These calculated values have been blurred a little, so none is exact

When interstitial Pd atoms, q = 0 in BN [F-43m] (zinc-blende) is calculated with approximate r2SCAN, the rate-limiting migration barrier (in all three dimensions) is 2.04 eV. When B atom at an interstitial site [+1] in 3C-SiC is calculated with approximate HSE06 (remark: The lowest form's or the saddle's largest moves, in the smaller cell and then in HSE06, add up to over 0.8 Å, so HSE06's value is less sure), the diffusion barrier (in all three dimensions) is 1.11 eV. We ran approximate r2SCAN on Ca in interstitial configuration with charge +2 in GeO2 (rutile) and found that its migration barrier (along [0 0 1]) is 0.17 eV. When Ni migration by the interstitial mechanism in Y2O3 [Ia-3] (bixbyite, charge +2, unpaired electrons: 2) is calculated with approximate HSE06, the migration barrier (in all three dimensions) is 1.04 eV.